Machine-learning estimates, not calculations

Calculations on the H_i-Mn_i complex in wurtzite AlN with ML-estimated HSE06 yield a pair binding energy at total charge +3 of -0.8 eV.
Calculations on Si on Ga's site next to interstitial C in wurtzite GaN (P63mc) with estimated HSE06 yield a binding energy (positive if they attract) (Fermi level at mid-gap) of 0.07 eV.
With ML-predicted HSE06, we obtain for the Ag_C-Al_Si pair in 4H-SiC (P63mc) (remark: shallow levels aren't counted) a E_C − ε(0/-1) of 1.62 eV.
With ML-HSE06, we obtain for the 1NN complex of one Br atom in place of a host O atom with substitutional C on the O site in α-quartz SiO2 (remark: shallow levels aren't counted) a thermodynamic +1/0 level above the valence band of 3.39 eV.
With ML-estimated HSE06, we obtain for a nearest-neighbor pair of a missing Sn atom and S in place of one O atom in α-SnO (P4/nmm) a complex binding energy, S_O(0) + v_Sn(-2) → S_O–v_Sn(-2) of 0.61 eV.
With ML-estimated HSE06, we obtain for Be on Ge's site next to F on O's site in quartz-type GeO2 (remark: shallow levels aren't counted) a +1/0 level relative to the VBM of 1.53 eV.
Calculations on the complex formed by a F atom occupying an O lattice site and interstitial vanadium in zircon-type HfSiO4 with surrogate HSE06 (remark: shallow levels aren't counted) yield a (3+/2+) level relative to the valence band maximum of 3.08 eV.
Calculations on silicon on the carbon site paired with a lithium interstitial in diamond with ML-HSE06 yield a binding energy (positive if they attract) (Fermi level at the conduction band's bottom) of 1.14 eV.
With surrogate HSE06, we obtain for a single Sn atom replacing Hf directly beside one C atom in place of a host Hf atom in polar orthorhombic HfO2 (remark: shallow levels aren't counted) a charge transition level (+3/+2) below the conduction band minimum of 5.51 eV.
Calculations on the +3 state of Fe in interstitial configuration in LiTaO3 (R3c) (rhombohedral) with estimated r2SCAN yield a migration barrier of 2.24 eV.
Calculations on Zr replacing a Sn atom beside substitutional B on the Sn sublattice in rutile SnO2 (P42/mnm) with ML-estimated HSE06 (remark: shallow levels aren't counted) yield a thermodynamic 0/-1 level above the valence band of 1.03 eV.
With ML-estimated r2SCAN, we obtain for Se_int, q = -2 in Si2N2O (Cmc21) (orthorhombic) a hopping barrier for long-range diffusion of 0.96 eV.
Calculations on the 1NN complex of a vacant Al site with Sn occupying one Al site in zinc-blende AlAs with estimated HSE06 yield a binding energy (attraction positive) for Sn_Al(+1) + v_Al(-2) → Sn_Al–v_Al(-1) of 0.86 eV.
With ML-predicted HSE06, we obtain for mobile interstitial Ca with charge +2 in zinc-blende GaP a rate-limiting migration barrier of 1.47 eV.
With ML-estimated HSE06, we obtain for a complex of Ba substituting for Zr and an extra, interstitial Fe atom in monoclinic ZrO2 an energy released by the reaction Ba_Zr(-2) + Fe_i(+2) → Ba_Zr–Fe_i(0) of 1.3 eV.
With ML-predicted HSE06, we obtain for a nearest-neighbor pair of a V_Ga vacancy and Te replacing an O atom in beta-Ga2O3 (C2/m) (remark: shallow levels aren't counted) a -1/-3 thermodynamic level (from VBM) of 3.31 eV.
Calculations on zirconium at a silicon site paired with a potassium interstitial in β-Si3N4 with estimated HSE06 yield an energy lowering upon pairing, Zr_Si(0) + K_i(+1) → Zr_Si–K_i(+1) of 0.3 eV.
With surrogate HSE06, we obtain for the first-neighbour pair formed by the Zn-on-Si substitution and N at an interstitial site in silicon a complex binding energy with E_F at the conduction band's bottom of 0.77 eV.
With ML-predicted r2SCAN, we obtain for Pd_i^+1 in ZnS (F-43m) (zinc-blende) an activation energy for migration of 0.32 eV.
Calculations on the Fe-on-Ti substitution immediately neighbouring interstitial Fe in anatase TiO2 with ML-HSE06 (remark: shallow levels aren't counted) yield a transition level above valence band (+3/+2) of 0.99 eV.
Calculations on Al on W's site next to O on Se's site in 2H-WSe2 with estimated HSE06 (remark: shallow levels aren't counted) yield a charge transition level (0/-1) below the conduction band minimum of 1.3 eV.
Calculations on the 1NN complex of the V_In defect with Nb on the In sublattice in CuAu-I ordered InGaAs2 (P-4m2) (an ordered alloy) with surrogate HSE06 yield a binding energy associated with Nb_In(+2) + v_In(-2) → Nb_In–v_In(0) of 1.28 eV.
With ML-predicted r2SCAN, we obtain for Sn on interstitial sites in charge state 0 in GaSb (F-43m) (zinc-blende) a rate-limiting migration barrier of 0.78 eV.
With ML-predicted HSE06, we obtain for a complex of the Zr-on-Y substitution and the Na_Y substitutional defect at nearest-neighbour separation in C-type Y2O3 (remark: shallow levels aren't counted) a transition level below conduction band (+1/0) of 4.91 eV.
With estimated HSE06, we obtain for a complex of C replacing a B atom and a F_N substitution in c-BN (remark: shallow levels aren't counted) a ε(+3/+2) − E_V of 1.94 eV.
With estimated HSE06, we obtain for vacancy-mediated chlorine diffusion in InP (F-43m) (zinc-blende, on P's site, paired with a vacancy of P, charge +1) an energy barrier for diffusion (excluding formation) of 2.27 eV.
With estimated r2SCAN, we obtain for Sr on interstitial sites in the +2 charge state in Al2O3 (R-3c) (corundum) a long-range migration barrier of 3.16 eV.
With ML-estimated HSE06, we obtain for Ta on Be's site next to interstitial Cu in wurtzite BeO (P63mc) (remark: shallow levels aren't counted) a charge transition level (+3/+2) below the conduction band minimum of 6.29 eV.
Calculations on Cl on O's site next to interstitial O in hexagonal La2O3 with ML-estimated HSE06 yield a binding energy for Cl_O(+1) + O_i(0) → Cl_O–O_i(+1) of 0.15 eV.
With ML-predicted r2SCAN, we obtain for migration of interstitial N in CaF2 (Fm-3m) (fluorite-type, charge -3) a rate-limiting migration barrier of 1.51 eV.
With ML-estimated HSE06, we obtain for S at a Ge site paired with interstitial O in germanium a binding energy of the pair in charge state +2 of 0.46 eV.
With ML-HSE06, we obtain for the 1NN complex of In on the Zr sublattice with Ti at a site normally held by Zr in Hf0.5Zr0.5O2 in hafnia's polar orthorhombic form, with Hf and Zr in alternate (001) planes (remark: shallow levels aren't counted) a charge transition level (0/-1) below the conduction band minimum of 4.84 eV.